Estimates for ideal, clean interfaces

{"compound": "P6/mmm YCu5(0001) on Pnnm FeAs2(010)", "method": "ML-predicted r²SCAN+rVV10", "remark": "this method failed a lab check: work of separation", "work of separation [J/m²]": 2.47}
{"compound": "SrTl(110) with a Pb(100) overlayer", "method": "ML-predicted r²SCAN+rVV10", "work of separation [J/m²]": 1.08}
{"compound": "Pd(111) coating on NaF(001)", "method": "ML-predicted r²SCAN+rVV10", "remark": "this method failed a lab check: a work of adhesion's change between two substrates", "work of separation [J/m²]": 0.47}
{"compound": "TiS3(001) with a Ge(110) overlayer", "method": "ML-predicted r²SCAN+rVV10", "work of separation [J/m²]": 0.53}
{"compound": "Immm Nb3B4(001) on I4/mmm Ba2PbO4(110)", "method": "ML-predicted r²SCAN+rVV10", "remark": "this method failed a lab check: work of separation", "work of separation [J/m²]": 3.99}
{"compound": "Ca4As2O(001) with a Ta2Se(001) overlayer", "method": "ML-predicted r²SCAN+rVV10", "remark": "this method failed a lab check: work of separation", "work of separation [J/m²]": 0.52}
{"compound": "tetragonal ZrO2(001) with a Cr2AlC(0001) overlayer", "method": "ML-predicted r²SCAN+rVV10", "remark": "this method failed a lab check: work of separation", "work of separation [J/m²]": 2.35}
{"compound": "P6/mmm LaZn5(0001) on P63/mcm Ta5N6(0001)", "method": "ML-predicted r²SCAN+rVV10", "work of separation [J/m²]": 3.01}
{"compound": "Im-3m W(110) on Pmc21 ScAlN2(110) [wurtzite (10-10)]", "method": "ML-predicted r²SCAN+rVV10", "remark": "this method failed a lab check: work of separation", "work of separation [J/m²]": 2.59}
{"compound": "TlInTe2(110) with an In(101) overlayer", "method": "ML-predicted r²SCAN+rVV10", "remark": "this method failed a lab check: work of separation", "work of separation [J/m²]": 0.69}
{"compound": "PbSe(110) with a LaRh(010) overlayer", "method": "ML-predicted r²SCAN+rVV10", "remark": "this method failed a lab check: work of separation", "work of separation [J/m²]": 1.23}
{"compound": "TaN(11-20) [P-62m] with a TiN(100) overlayer", "method": "ML-predicted r²SCAN+rVV10", "work of separation [J/m²]": 3.04}
{"compound": "I4/mmm WSi2(101) on P-3m1 SrMg2Sb2(0001)", "method": "ML-predicted r²SCAN+rVV10", "remark": "this method failed a lab check: work of separation", "work of separation [J/m²]": 1.37}
{"compound": "Na2Se(110) with a W5Si3(110) overlayer", "method": "ML-predicted r²SCAN+rVV10", "remark": "this method failed a lab check: work of separation", "work of separation [J/m²]": 1.06}
{"compound": "Ba2ZnN2(101) with a Hf5Ge3(0001) overlayer", "method": "ML-predicted r²SCAN+rVV10", "remark": "this method failed a lab check: work of separation", "work of separation [J/m²]": 2.23}
{"compound": "RuAl(110) coating on rock salt-type TaN(001)", "method": "ML-predicted r²SCAN+rVV10", "remark": "this method has passed no lab check, and failed one on pairs that react", "work of separation [J/m²]": 3.61}
{"compound": "OsSi(100) with a MgAg(100) overlayer", "method": "ML-predicted r²SCAN+rVV10", "remark": "this method failed a lab check: work of separation", "work of separation [J/m²]": 3.28}
{"compound": "NaInSe2(01-12) with a Pd3S(001) overlayer", "method": "ML-predicted r²SCAN+rVV10", "remark": "this method failed a lab check: work of separation", "work of separation [J/m²]": 0.96}
{"compound": "TaSi2(0001) with a TiSi2(001) [Fddd] overlayer", "method": "ML-predicted r²SCAN+rVV10", "work of separation [J/m²]": 4.98}
{"compound": "Co(0001) on B-ended TiB2(0001) (aluminium diboride structure)", "method": "ML-predicted r²SCAN+rVV10", "remark": "this method has passed no lab check, and failed one on pairs that react", "work of separation [J/m²]": 5.17}
{"compound": "TaSe3(10-1) with a PdTe(0001) overlayer", "method": "ML-predicted r²SCAN+rVV10", "work of separation [J/m²]": 0.7}
{"compound": "Xe(111) with a Bi2GeTe4(0001) overlayer", "method": "ML-predicted r²SCAN+rVV10", "work of separation [J/m²]": 0.18}
{"compound": "P4/mcc NbTe4(111) on Pm-3m HfIr3(111)", "method": "ML-predicted r²SCAN+rVV10", "work of separation [J/m²]": 2.51}
{"compound": "SrCuAs(0001) with a LaGa2(10-11) overlayer", "method": "ML-predicted r²SCAN+rVV10", "remark": "this method failed a lab check: work of separation", "work of separation [J/m²]": 0.79}
{"compound": "CuInTe2(001) with a TaMoN(001) overlayer", "method": "ML-predicted r²SCAN+rVV10", "remark": "this method failed a lab check: work of separation", "work of separation [J/m²]": 0.91}
{"compound": "Al(110) with a ScAl3(110) overlayer", "method": "ML-predicted r²SCAN+rVV10", "work of separation [J/m²]": 2.84}
{"compound": "Fm-3m Co2FeSi(110) on Pnma CaTiO3(001)", "method": "ML-predicted r²SCAN+rVV10", "remark": "this method failed a lab check: work of separation", "work of separation [J/m²]": 1.73}
{"compound": "MgTa2O6(100) with a Bi(01-12) overlayer", "method": "ML-predicted r²SCAN+rVV10", "remark": "this method failed a lab check: work of separation", "work of separation [J/m²]": 0.31}
{"compound": "Bi2GeO5(100) with a Pt3Si(10-1) overlayer", "method": "ML-predicted r²SCAN+rVV10", "remark": "this method failed a lab check: work of separation", "work of separation [J/m²]": 1.77}
{"compound": "Pm-3m PrB6(111) on P6222 TaGe2(0001)", "method": "ML-predicted r²SCAN+rVV10", "work of separation [J/m²]": 2.26}
{"compound": "BaTe3(001) with a K2PtS2(011) overlayer", "method": "ML-predicted r²SCAN+rVV10", "work of separation [J/m²]": 0.29}
{"compound": "Im-3m K(110) on P42/mnm TaO2(110)", "method": "ML-predicted r²SCAN+rVV10", "work of separation [J/m²]": 0.92}